# Approximate values from a learned model for real and hypothetical materials (not calculations)

We ran ML-HSE06 with spin–orbit coupling on the Al0.3125Ga0.6875As0.875P0.125/Ga0.625In0.375P heterojunction, (001) orientation, at the in-plane lattice constant of In0.375Ga0.625P (remark: this method failed a lab check) and found that its VBO (Al0.3125Ga0.6875As0.875P0.125 relative to In0.375Ga0.625P) is 0.26 eV.

We ran ML-HSE06 with spin–orbit coupling on the MgTe0.875Se0.125/InAs heterojunction, (110) orientation, at the in-plane lattice constant of GaSb (remark: this method failed a lab check) and found that its VBO (MgSe0.125Te0.875 relative to InAs) is -0.74 eV.